Ni(111)/molybdite-structured MoO3(100) interface by ML-r²SCAN+rVV10 with HSE06 band edges → Φ_Bn 0.4 eV
cubic Sn2Ta2O7 (#227), (110) surface plane by ML-DFT (r2SCAN) → surface formation energy 0.6 J/m²
monoclinic TlRb3K2Te2 (#6) by ML-DFT (r2SCAN) → valence-band hole effective mass 3.0 m₀
β-Al1.25In0.5Ga0.25O3/β-Al0.75In0.25GaO3 heterojunction, (010) orientation, at the in-plane lattice constant of β-AlGaO3 by an ML model of a dielectric-dependent hybrid + SOC (remark: this method failed a lab check) → barrier height for electrons going from β-Al1.25In0.5Ga0.25O3 to β-Al0.75In0.25GaO3 0.2 eV
hexagonal Zr3Ta3FeGa2 (#189) by ML-DFT (r2SCAN) → bulk modulus B 149 GPa
cubic Fr2RbEuCl6 (#225) by ML-hybrid DFT (HSE06) → estimated band gap E_g 2.8 eV
cubic La2Hf2O7 (lanthanum hafnate) (#227) by ML-hybrid DFT (HSE06) → electronic dielectric constant 4.1
La (P63/mmc), dilute Sn solute by ML-DFT (r2SCAN) → solution energy referenced to the solute's elemental chemical potential -1.8 eV
tetragonal Sr2Pd4AlSn3 (#115) by ML-DFT (r2SCAN) → Drude plasma frequency 4.7 eV
orthorhombic CuNiAlS3 (#19) by ML-DFT (r2SCAN) (remark: without LO-TO splitting) → highest Γ-point phonon frequency 460 cm-1
orthorhombic Sc4Rh3Sn (#38) by ML-DFT (r2SCAN) → Drude plasma frequency 3.2 eV
amorphous SiO2/HfO2 with an oxide layer of 50% Na and 50% Nb by ML-DFT (r2SCAN) (remark: a learned potential made the glass; this method failed a lab check; the HfO2 is largely crystalline) → ΔV_T -1.03 V
orthorhombic Tl3RuO7 (#38) by ML-DFT (r2SCAN) → shear modulus of elasticity 45 GPa
cubic ScSb(100)/orthorhombic BeO2H2(011) Schottky contact by ML-r²SCAN+rVV10 with HSE06 band edges (remark: this method failed a lab check) → Φ_Bn 2.1 eV
melt-quenched amorphous Si0.13Se0.87 by ML-hybrid DFT (HSE06) (remark: a learned potential made the glass) → estimated E_g (without band tails) 2.4 eV
tetragonal BaCaZr3TiO10 (#107) by ML-DFT (r2SCAN) → r2SCAN high-frequency relative permittivity 4.7